{"formula": "Na2TiSb2S6", "sg": "C2/m", "xc": "ML-r²SCAN", "distance to the next conduction band [eV]": 0.03}
{"formula": "Mn2SrP2", "sg": "#164", "xc": "ML-r²SCAN+rVV10", "distance to the next conduction band [eV]": 1.28}
{"formula": "PdSr4O6", "sg": "#167", "xc": "ML-r²SCAN", "distance to the next conduction band [eV]": 0.00}
{"formula": "Na6O5AsI", "sg": "#107", "xc": "ML-r²SCAN", "distance to the next conduction band [eV]": 2.58}
{"formula": "KLi2BN2", "sg": "I4/mmm", "xc": "ML-r²SCAN", "distance to the next conduction band [eV]": 1.00}
{"formula": "Hg10H8PdN3O2", "sg": "P2/c", "xc": "ML-r²SCAN+rVV10", "distance to the next conduction band [eV]": 0.38}
{"formula": "C8H20F4O4Te", "sg": "#4", "xc": "ML-r²SCAN+rVV10", "distance to the next conduction band [eV]": 0.00}
{"formula": "Ge11H20N2Er3", "sg": "#1", "xc": "ML-r²SCAN+rVV10", "distance to the next conduction band [eV]": 0.35}
{"formula": "MgSbSe2Br", "sg": "#12", "xc": "ML-r²SCAN+rVV10", "distance to the next conduction band [eV]": 0.48}
{"formula": "TiMgAg2S4", "sg": "#121", "xc": "ML-r²SCAN", "distance to the next conduction band [eV]": 0.22}
{"formula": "KSnO(PO4)", "sg": "Pna21", "xc": "ML-r²SCAN", "distance to the next conduction band [eV]": 0.75}
{"formula": "GeTeO5", "sg": "#15", "xc": "ML-r²SCAN", "distance to the next conduction band [eV]": 2.72}
{"formula": "SbBPO5", "sg": "#154", "xc": "ML-r²SCAN", "distance to the next conduction band [eV]": 0.04}
{"formula": "C13H8FI2NO", "sg": "#2", "xc": "ML-r²SCAN+rVV10", "distance to the next conduction band [eV]": 0.11}
{"formula": "RbK6Cs2Si3F21", "sg": "#127", "xc": "ML-r²SCAN+rVV10", "distance to the next conduction band [eV]": 1.00}
{"formula": "InYCa2S5", "sg": "#36", "xc": "ML-r²SCAN+rVV10", "distance to the next conduction band [eV]": 0.17}